Estimated by a model fitted to DFT

At the ML-estimated HSE06 hybrid DFT level, the Co-C pair (Co_{Si}–C_{i}) in diamond cubic Si shows a binding energy (positive if they attract) (Co_Si(0) + C_i(0) → Co_Si–C_i(0)) of 1.37 eV.

According to ML-HSE06 hybrid DFT, the C-Ni pair (C_{Si}–Ni_{i}) in 4H-SiC (P6_3mc) has a binding energy (positive if they attract) (Fermi level at the valence band's top) of 1.08 eV.